Calculated results with some random noise added

## corundum (Al2O3), complex of aluminum-site calcium and aluminum-site silicon
approximate HSE06 results
charge-state transition level (+/0) under the CBM: 7.57 eV

## low quartz (SiO2), complex of silicon-site boron and silicon-site tin
approximate HSE06 results
remark: the host may rearrange around B_Si–Sn_Si(+1)
charge-state transition level (+/0) under the CBM: 7.89 eV

## 4H-SiC, complex of silicon-site magnesium and carbon-site phosphorus
approximate HSE06 results
charge-state transition level (2+/+) under the CBM: 3.28 eV

## β-Ga2O3 in C2/m, monoclinic, complex of gallium-site lithium and gallium-site zirconium
approximate HSE06 results
charge-state transition level (2+/+) under the CBM: 3.63 eV

## monoclinic HfO2 in P21/c, Al on Hf's site next to Zr on Hf's site
approximate HSE06 results
remark: the host may rearrange around Al_Hf–Zr_Hf(+1)
charge-state transition level (+/0) under the CBM: 4.82 eV